Surrogate-model predictions:

Sr3TiVO7 (I4mm) by ML-r2SCAN meta-GGA → Curie–Weiss θ -130 K